formula	space group	theory	direct absorption coefficient at 589 nm [per μm]
Tl2DyYSe4	P2/m, #10	ML-r²SCAN+rVV10 shifted to the HSE06 gap	0.0
neodymium pentaphosphate	P2_1/c, #14	ML-r²SCAN shifted to the HSE06 gap	0.0
Cs2LiCeBr6	Pnma, #62	ML-r²SCAN+U shifted to the HSE06 gap	0.0
Pr2(SeO3)3	P-1	ML-r²SCAN shifted to the HSE06 gap	0.0
Sr5Ge2P6	Pbam, #55	ML-r²SCAN+rVV10 shifted to the HSE06 gap	9.0
InSnPO6	C2/c, #15	ML-r²SCAN+U shifted to the HSE06 gap	0.0
arsenic(III) sulfide	Pnma, #62	ML-r²SCAN+rVV10 shifted to the HSE06 gap	3.4
HfTlTePO5	R3, #146	ML-r²SCAN shifted to the HSE06 gap + SOC	0.0
Tl6SnBr8	R32	ML-r²SCAN+rVV10 shifted to the HSE06 gap	0.0
La3BiSe6	Pnnm, #58	ML-r²SCAN+rVV10 shifted to the HSE06 gap	3.2
Sb2TiO5	C2/c, #15	ML-r²SCAN shifted to the HSE06 gap	0.0
CuCdTaS3	Cm, #8	ML-r²SCAN shifted to the HSE06 gap	8.9